Values estimated by a neural network for possibly hypothetical materials:

As4BeSn2Zn (Imm2), Be vacancy / ML-DFT-HSE06 (remark: further charges may be stable) / trap level E_t − E_v (1+/0): 0.19 eV